Learned estimates of DFT results (not first-principles results).

ML-r2SCAN run on La14ZrTa7SiO32F21 (Pmmn, no. 59) finished: electron effective mass m* = 6.9 m₀